Estimated by a model fitted to DFT

## face-centered cubic Au(110) grown on orthorhombic Ge2ON2(110)
ML-predicted r²SCAN+rVV10 results
remark: this method failed a lab check: work of separation
work of separation W_sep: 1.3 J/m2

## cubic TaN(100) grown on orthorhombic Zn2SnO4(001) [spinel (100)]
ML-predicted r²SCAN+rVV10 results
remark: this method failed a lab check: work of separation
work of separation W_sep: 2.6 J/m2

## ZrSiO4(101)/Hf(0001) interface
ML-predicted r²SCAN+rVV10 results
remark: this method failed a lab check: a work of adhesion's change between two substrates
work of separation W_sep: 2 J/m2

## R-3m SrSn2As2(0001) on Fm-3m LaSe(100)
ML-predicted r²SCAN+rVV10 results
work of separation W_sep: 0.7 J/m2

## B2 NdZn(111) grown on ε-GaSe(0001)
ML-predicted r²SCAN+rVV10 results
remark: this method failed a lab check: work of separation
work of separation W_sep: 1.3 J/m2

## trigonal Ti3O(10-11) grown on cubic HoTl(110)
ML-predicted r²SCAN+rVV10 results
work of separation W_sep: 2.9 J/m2

## hexagonal WC(10-11) grown on hexagonal SrAgP(0001)
ML-predicted r²SCAN+rVV10 results
remark: this method failed a lab check: work of separation
work of separation W_sep: 2.2 J/m2

## tetragonal CuAl2(101) grown on monoclinic MgWO4(010)
ML-predicted r²SCAN+rVV10 results
remark: this method failed a lab check: work of separation
work of separation W_sep: 0.8 J/m2

## β-Co(111) grown on hexagonal YGa2(10-11)
ML-predicted r²SCAN+rVV10 results
work of separation W_sep: 3.1 J/m2

## Pbam Ru5Si3(100) on Fm-3m RbF(100)
ML-predicted r²SCAN+rVV10 results
remark: this method failed a lab check: work of separation
work of separation W_sep: 0.6 J/m2

## corundum-structured In2O3(01−12)/Sc(0001) interface
ML-predicted r²SCAN+rVV10 results
remark: this method failed a lab check: a work of adhesion's change between two substrates
work of separation W_sep: 5.6 J/m2

## Fm-3m Fe3Si(100) on Pm-3m VTc(110)
ML-predicted r²SCAN+rVV10 results
work of separation W_sep: 4.7 J/m2

## Pm-3n W(100) on P4/nmm PrOI(001)
ML-predicted r²SCAN+rVV10 results
remark: this method failed a lab check: work of separation
work of separation W_sep: 0.6 J/m2

## N-ended MoN(11−20)/Sr(111) interface
ML-predicted r²SCAN+rVV10 results
remark: this method has passed no lab check, and failed one on pairs that react
work of separation W_sep: 2.3 J/m2

## Chevrel-phase Mo3Te4(11-20) grown on cubic ScSe(100)
ML-predicted r²SCAN+rVV10 results
work of separation W_sep: 0.7 J/m2

## Td-TaIrTe4(001) grown on orthorhombic Cd2GeAs4(100)
ML-predicted r²SCAN+rVV10 results
remark: this method failed a lab check: work of separation
work of separation W_sep: 0.5 J/m2

## orthorhombic CaAg(111) grown on orthorhombic PbCl2(101)
ML-predicted r²SCAN+rVV10 results
remark: this method failed a lab check: work of separation
work of separation W_sep: 1.3 J/m2

## hexagonal NbSe2(0001) grown on rhombohedral Ba3Nb2O8(0001)
ML-predicted r²SCAN+rVV10 results
remark: this method failed a lab check: work of separation
work of separation W_sep: 0.4 J/m2

## cubic HoTl(100) grown on cubic Co2MnGa(100)
ML-predicted r²SCAN+rVV10 results
work of separation W_sep: 3.8 J/m2

## I4/mcm Nb5Ge3(211) on P21/m HfSe3(10-1)
ML-predicted r²SCAN+rVV10 results
remark: this method failed a lab check: work of separation
work of separation W_sep: 2.1 J/m2

## P-6m2 ZrTe(11-20) on R-3m NaLuS2(10-14)
ML-predicted r²SCAN+rVV10 results
remark: this method failed a lab check: work of separation
work of separation W_sep: 0.8 J/m2

## hexagonal WC(10-10) grown on trigonal BaMg2Sb2(0001)
ML-predicted r²SCAN+rVV10 results
remark: this method failed a lab check: work of separation
work of separation W_sep: 1.4 J/m2

## hexagonal NdGa2(0001) grown on cubic MgAu(110)
ML-predicted r²SCAN+rVV10 results
work of separation W_sep: 2 J/m2

## rhombohedral LiPb(11-20) grown on orthorhombic Rh2S3(001)
ML-predicted r²SCAN+rVV10 results
remark: this method failed a lab check: work of separation
work of separation W_sep: 1.5 J/m2

## B1 KF(100) grown on orthorhombic SrV2O6(001)
ML-predicted r²SCAN+rVV10 results
work of separation W_sep: 0.3 J/m2

## Im-3m Fe(110) on P42/mnm SnO2(100)
ML-predicted r²SCAN+rVV10 results
remark: this method failed a lab check: work of separation
work of separation W_sep: 3 J/m2

## corundum-structured Al2O3(01−12)/Sn(100) interface
ML-predicted r²SCAN+rVV10 results
remark: this method failed a lab check: a work of adhesion's change between two substrates
work of separation W_sep: 0.5 J/m2

## cubic FeNi3(111) grown on orthorhombic SiSe2(010)
ML-predicted r²SCAN+rVV10 results
remark: this method failed a lab check: work of separation
work of separation W_sep: 1.9 J/m2

## Pnma TiB(001) on I4/mmm K2MgH4(001)
ML-predicted r²SCAN+rVV10 results
remark: this method failed a lab check: work of separation
work of separation W_sep: 1.1 J/m2

## tetragonal Mo3B2(201) grown on bixbyite Lu2O3(110)
ML-predicted r²SCAN+rVV10 results
remark: this method failed a lab check: work of separation
work of separation W_sep: 1.5 J/m2

## cubic NdSe(100) grown on tetragonal WB(001)
ML-predicted r²SCAN+rVV10 results
work of separation W_sep: 2.1 J/m2

## P42/n Zr3Si(100) on Pm-3m VIr3(100)
ML-predicted r²SCAN+rVV10 results
work of separation W_sep: 5.2 J/m2